Machine-learning estimates, not calculations

{"compound": "Pm-3m TiRu(100) on Fm-3m DyH2(111)", "method": "surrogate r2SCAN+rVV10", "work of separation [J/m²]": 3}
{"compound": "interface between Ag(111) and NaTaO3(010)", "method": "surrogate r2SCAN+rVV10", "remark": "this method failed a lab check: a work of adhesion's change between two substrates", "work of separation [J/m²]": 0.5}
{"compound": "Pnma SrRuO3(010) on I-4 ZnAl2Se4(100)", "method": "surrogate r2SCAN+rVV10", "remark": "this method failed a lab check: work of separation", "work of separation [J/m²]": 0.7}
{"compound": "cubic ThN(110)/trigonal GeO2(10-11) junction", "method": "surrogate r2SCAN+rVV10", "remark": "this method failed a lab check: work of separation", "work of separation [J/m²]": 3.4}
{"compound": "cubic LaNi2(100)/orthorhombic LaRh(010) junction", "method": "surrogate r2SCAN+rVV10", "work of separation [J/m²]": 1.9}
{"compound": "I41/amd WB(112) on Im-3m V(100)", "method": "surrogate r2SCAN+rVV10", "work of separation [J/m²]": 5.3}
{"compound": "cubic Cu(111)/cubic SrTl(111) junction", "method": "surrogate r2SCAN+rVV10", "work of separation [J/m²]": 1.9}
{"compound": "Cmce CoGe2(201) on P63mc MoN(10-11)", "method": "surrogate r2SCAN+rVV10", "work of separation [J/m²]": 2.9}
{"compound": "rhombohedral BiI3(01-12)/tetragonal BaMoO4(001) junction", "method": "surrogate r2SCAN+rVV10", "work of separation [J/m²]": 0.4}
{"compound": "hexagonal Ti5Si3(10-10)/orthorhombic NiSi(111) junction", "method": "surrogate r2SCAN+rVV10", "work of separation [J/m²]": 4.4}
{"compound": "trigonal Ti2O(10-10)/hexagonal Ru7B3(0001) junction", "method": "surrogate r2SCAN+rVV10", "work of separation [J/m²]": 6.1}
{"compound": "monoclinic Ni3Sn4(001)/trigonal Ag2F(01-11) junction", "method": "surrogate r2SCAN+rVV10", "work of separation [J/m²]": 1.5}